Surrogate-model predictions

Calculations on trigonal Co2AlSi2(0001) with a fcc Rh(110) overlayer with surrogate r²SCAN+rVV10 yield an ideal work of separation (W_sep) of 4.85 J m⁻².
Calculations on Fm-3m Au(110) on Pa-3 PtP2(110) with surrogate r²SCAN+rVV10 (remark: this method failed a lab check: work of separation) yield an ideal work of separation (W_sep) of 2.57 J m⁻².